CsAuTe [No. 51] by ML-r2SCAN+rVV10 (remark: without LO-TO splitting) -> top optical phonon 197 cm⁻¹
LaMnSbO6 [No. 115] by ML-r²SCAN (remark: without LO-TO splitting) -> top optical phonon 725 cm⁻¹
Fr3TiCoBr7 [Pnma] by ML-r2SCAN+U+rVV10 (remark: without LO-TO splitting) -> top optical phonon 256 cm⁻¹
HgInGaO4 [No. 74] by ML-r2SCAN+U (remark: without LO-TO splitting) -> top optical phonon 630 cm⁻¹